Surrogate-model predictions

Hf0.5Zr0.5O2 in hafnia's polar orthorhombic form, with Hf and Zr in alternate (001) planes, first-neighbour pair formed by the Hf vacancy and the Sr-on-Hf substitution / ML-estimated HSE06 / binding energy (positive if they attract) (Sr_Hf(-2) + v_Hf(0) → Sr_Hf–v_Hf(-2)): 1.12 eV
germanium, B-on-Ge substitution in the first coordination shell of Zn at a site normally held by Ge / estimated HSE06 / pair binding energy at total charge -3: -0.6 eV
MgO [Fm-3m], Sn replacing a Mg atom paired with a Cu atom at an interstitial site / ML-HSE06 / binding energy (positive if they attract) (Sn_Mg(0) + Cu_i(+1) → Sn_Mg–Cu_i(+1)): 0.52 eV
4H-SiC [P63mc], B_Si-Be_i complex / surrogate HSE06 / binding energy (positive if they attract) (between neutral defects): 3.38 eV
cubic GaAs, interstitial F as a nearest neighbour of an extra Li atom between lattice sites / ML-predicted HSE06 / Fermi-level-dependent binding energy at mid-gap: 0.55 eV
wurtzite GaN [P63mc], Zn on Ga's site next to Zr on Ga's site / estimated HSE06 / pair binding energy for a Fermi level at the valence band's top: 0.23 eV
crystalline InGaZnO4, with Ga and Zn ordered in rows, Mn_Ga-Sn_Zn complex / ML-predicted HSE06 (remark: shallow levels aren't counted) / thermodynamic charge transition level (+3/+2) from the valence band: 0.47 eV
diamond, Pd interstitial in charge state +2 / ML-estimated HSE06 / activation energy for migration: 3.46 eV
ZrO2, C substituting Zr and migrating via a Zr vacancy in the -4 charge state, tetragonal / estimated r2SCAN / diffusion barrier: 3.4 eV
zircon, ZrSiO4, Ga interstitial in the +1 charge state / ML-predicted r2SCAN / migration barrier: 0.19 eV
bixbyite In2O3 [Ia-3], complex of substitutional Na on the In site and an extra N atom between lattice sites at nearest-neighbour separation / estimated HSE06 / binding energy of the pair in charge state +2: 2.35 eV
BN [F-43m], complex of a single Y atom replacing B and a single F atom replacing N at nearest-neighbour separation / ML-HSE06 (remark: shallow levels aren't counted) / E(-1/-2) − E_VBM: 5.26 eV
HfSiO4 [I41/amd], As_O–V_O pair with charge -1, zircon-type / ML-predicted r2SCAN / migration barrier: 3.92 eV
wurtzite AlN, S_N-Y_Al complex / estimated HSE06 / binding energy of the pair in charge state -1: 0.17 eV
Si [Fd-3m], Bi migration by the interstitial mechanism, diamond-cubic, charge 0 / estimated HSE06 / migration energy: 1.28 eV
α-quartz SiO2, As on O's site next to As on Si's site / ML-estimated HSE06 / binding energy with the Fermi level at the conduction band's bottom: 0.32 eV
In0.5Ga0.5As, with In and Ga in alternate (001) planes (the real alloy is mostly random), nearest-neighbor pair of silicon in place of one gallium atom and sodium substituting for indium / surrogate HSE06 (remark: shallow levels aren't counted) / 0/-1 thermodynamic level (from VBM): 0.01 eV
La2O3 [P-3m1], interstitial Zr carrying total charge +2, hexagonal / ML-r2SCAN / rate-limiting migration barrier: 1.7 eV
cubic Sc2O3, complex of Zr substituting for Sc and an extra, interstitial Cl atom / surrogate HSE06 / binding energy of the pair in charge state 0: 0.62 eV
monoclinic HfO2, Mn-on-Hf substitution next to S at a site normally held by O / estimated HSE06 (remark: shallow levels aren't counted) / transition level above valence band (+2/+1): 1.88 eV
tetragonal SrTiO3 [I4/mcm], S occupying one O site in the first coordination shell of Ag on the Ti sublattice / ML-predicted HSE06 / fixed-charge binding energy for Ag_Ti(-3) + S_O(0) → Ag_Ti–S_O(-3): 0.4 eV
bulk 2H-WSe2, Si_W-Na_i complex / surrogate HSE06 / pair binding energy at total charge 0: 0.52 eV
zinc-blende InP [F-43m], Ti on In's site next to Zn on In's site / ML-predicted HSE06 / fixed-charge binding energy for Ti_In(+1) + Zn_In(-1) → Ti_In–Zn_In(0): 0.31 eV
zinc-blende GaP, complex of substitutional C on the Ga site and one Se atom in place of a host P atom at nearest-neighbour separation / ML-estimated HSE06 (remark: shallow levels aren't counted) / E(+2/0) − E_VBM: 0.85 eV